Surrogate-model predictions

compound & method & remark & work of separation [J/m2] \\
\hline
SrS(100) with a SrCaSi(100) overlayer & ML-r2SCAN+rVV10 & - & 0.7 \\
ScPtSb(110) with a Nb5Si3(110) overlayer & ML-r2SCAN+rVV10 & this method failed a lab check: work of separation & 2.9 \\